ML-r²SCAN+rVV10 gives amorphous SiCaPOxNy (Si:Ca:P = 78:13:9, O:N = 72:28) (remark: a learned potential made the glass) a Young's modulus of 100 GPa. ML-r²SCAN+rVV10 gives amorphous In0.63Si0.19Al0.18O1.595 (remark: a learned potential made the glass) a Young's modulus of 103 GPa. ML-r²SCAN+rVV10 gives amorphous Ta80Nb11Zr5La4 oxide (remark: a learned potential made the glass) a Young's modulus of 89 GPa. ML-r²SCAN+rVV10 predicts that amorphous Si73B18Mg9 oxynitride with 59% N (remark: a learned potential made the glass) has a Young's modulus of 159 GPa. ML-r2SCAN meta-GGA predicts that amorphous Co55Si35W10 (remark: a learned potential made the glass; the modulus is about 15% above a fully relaxed glass's) has a Young's modulus of 198 GPa. ML-r²SCAN+rVV10 gives amorphous Ta0.73Ba0.27O2.095 (remark: a learned potential made the glass) a Young's modulus of 68 GPa. ML-r²SCAN+rVV10 predicts that amorphous Ag22S67Sb11 (remark: a learned potential made the glass) has a Young's modulus of 26.5 GPa. ML-r²SCAN+rVV10 gives amorphous B47S17Te36 (remark: a learned potential made the glass) a Young's modulus of 40.8 GPa. ML-r²SCAN+rVV10 predicts that amorphous P14Si13Sb73 (remark: a learned potential made the glass) has a Young's modulus of 33.9 GPa. ML-r²SCAN+rVV10 predicts that amorphous Ti73N27 at 1.775 g/cm³ (remark: a learned potential made the glass) has a Young's modulus of 138 GPa. ML-r²SCAN+rVV10 predicts that amorphous Ge12Te79Se9 (remark: a learned potential made the glass) has a Young's modulus of 18.6 GPa. ML-r²SCAN+rVV10 predicts that amorphous Al0.78Si0.12K0.1O1.46 (remark: a learned potential made the glass) has a Young's modulus of 113 GPa.